At the ML-RPBE level, the (100) surface of HfFe2B2 (space group I4/mmm) shows a DFT (RPBE) adsorption energy for H* of -0.79 eV.
At the ML-r²SCAN+rVV10 with HSE06 band edges level, C2/m Al2O3(100) on P-43m Cu3TaS4(100) shows a ΔEv (Al2O3 relative to Cu3TaS4) of -2.49 eV.
According to ML-DFT-HSE06, a-(Y2O3)0.57(P2O5)0.43 (remark: a learned potential made the glass) has an estimated band gap including tail states of 5.71 eV.
At the ML-DFT-r2SCAN level, the point defect V_Se[0] in SrPd3Se4 (space group Pm-3n) (Se-rich) shows a defect formation energy of 2.57 eV.
At the ML-DFT-r2SCAN level, the (01-12) surface of LaMn6S8 (space group R-3) shows a work function Φ of 5.00 eV.
At the ML-DFT-r2SCAN level, the (110) surface of ZrMo2Be4 (space group Immm) shows a surface energy per unit area of 2.60 J m⁻².
At the ML-r²SCAN+rVV10 level, Ca3Bi2S6 (space group P4332) shows an electron effective mass m* of 0.82 m_0.
At the ML-DFT-PBEsol level, the (10-1) surface of Zr6As2N (space group P21/m) shows a work function Φ of 3.55 eV.
According to ML-DFT-r2SCAN, Nb3VB7 (space group Cmcm) has an ωp of 4.38 eV.
At the ML-DD-RSH-CAM level, the point defect Zn_Bi in CaBi2O4 (space group C2/c) (remark: further charges may be stable) shows a (−1/0) charge transition level above the VBM of 1.65 eV.
At the ML-DFT-r2SCAN level, the (010) surface of Co15RuAl15B (space group Cm) shows a surface energy per unit area of 2.21 J m⁻².
According to ML-r²SCAN with HSE06's shift, a-(SiO2)0.773(Al2O3)0.172(Y2O3)0.055 (remark: a learned potential made the glass; this method failed a lab check) has an estimated optical band gap (Tauc) of 6.61 eV.
According to ML-DFT-r2SCAN, the (110) surface of Fe3Al (space group Pm-3m) has a surface energy per unit area of 2.46 J m⁻².
According to ML-DFT-r2SCAN, TlUOBr4 (space group C2/m) has an estimated E_gap of 1.39 eV.
At the ML-HSE06 with spin–orbit coupling level, an AlSb0.3125As0.6875/AlP heterostructure (substrate: InP(001)) (remark: this method failed a lab check) shows a ΔEv (AlAs0.6875Sb0.3125 relative to AlP) of 0.54 eV.
At the ML-r²SCAN+rVV10 with HSE06 band edges level, a TbTe(100) (Fm-3m) contact to NaI(100) (Fm-3m) (remark: this method failed a lab check; 4f levels left out) shows a Schottky barrier height for electrons of 0.95 eV.